LiSr3GaO6 (C2/c) was studied in ML-r2SCAN shifted to the HSE06 gap, where its direct absorption coefficient at 589 nm equals 0.0 per μm.